Estimated by a model fitted to DFT

formula & functional & remark & interface separation energy [J m⁻²] \\
\hline
RuP2(001)/trigonal GeO2(10-10) & ML-r2SCAN+rVV10 & - & 2.84 \\
Ti2O(0001)/AlAs(110) & ML-r2SCAN+rVV10 & this method failed a lab check: work of separation & 2.73 \\
AgGaS2(110)/Cu2HgGeS4(110) & ML-r2SCAN+rVV10 & - & 0.87 \\
ScPt3(100)/BaPd(010) & ML-r2SCAN+rVV10 & - & 2.06 \\